Compound  Symmetry  Method  Real relative permittivity (n² − k²) at 633 nm
GeRu4Sc5  P4/mmm, no. 123  ML-r²SCAN  2.1
Ag2CaCd9  I41/amd, no. 141  ML-r²SCAN  -19.1
ZrCu6Si3Pd2Au2  P2/m  ML-r²SCAN  -3.8
NiFeS4  P2/m  ML-r2SCAN+rVV10  9.6
Nb2RhIr5  Amm2  ML-r²SCAN  20.4
Cu14AuAl  Amm2  ML-r²SCAN  -14.6
CrMo4V  P4/mmm, no. 123  ML-r²SCAN  0.4
AsCa2Ga6GePd28  Im-3m, no. 229  ML-r²SCAN  -2.2
IrNi4Zn5  P4/mmm, no. 123  ML-r²SCAN  -7.5
LaNRhSi  Amm2, no. 38  ML-r²SCAN  6.7
B12Ta  Fm-3m, no. 225  ML-r²SCAN  0.1
Ga5Ge13La12  Amm2, no. 38  ML-r²SCAN  3.6
Al29Au2Ru21Y3Zr7  P4/m, no. 83  ML-r²SCAN  4.9
Ag2Cu2LaMg  P-3m1, no. 164  ML-r²SCAN  -10.0
HoCoB2  Amm2  ML-r²SCAN  1.8
Ca4MgPd2Rh  P21/c, no. 14  ML-r²SCAN  -6.0